Learned estimates of DFT results for real and hypothetical materials (not calculations):

According to ML-r2SCAN, P2InCu3Ga4 (space group P-4m2) has an Im ε_inter at ħω = 0.5 eV of 43.9.